Machine-learning estimates, not calculations

rutile GeO2 [P42/mnm], interstitial H next to interstitial vanadium (V, which isn't a vacancy) / ML-estimated HSE (remark: shallow levels aren't counted) / triple donor level (+3/+2) above Ev: 2.21 eV